Rough figures, taken from calculations and perturbed at random

Formula & System & Theory & Remark & Result \\
\hline
4H-SiC & vacancy–S complex (V_C–S_C) & approximate HSE06 & - & binding energy (positive if they attract) (between neutral defects) 3.06 eV \\
baddeleyite-type HfO₂ & N–C complex (N_O–C_O) & approximate HSE06 & a level of C_O–N_O may be missing & transition level above valence band (+1/-3) 3.75 eV \\
α-quartz SiO₂ & interstitial Pt (Ptᵢ) diffusion, q=0 & approximate r2SCAN & - & migration barrier (along [0 0 1]) 0.8 eV \\
hexagonal GaN & Li–As complex (Li_Ga–As_N) & approximate HSE06 & As_N–Li_Ga can rearrange into a lower defect & binding energy (positive if they attract) (As_N(0) + Li_Ga(-2) → As_N–Li_Ga(-2)) -0.18 eV \\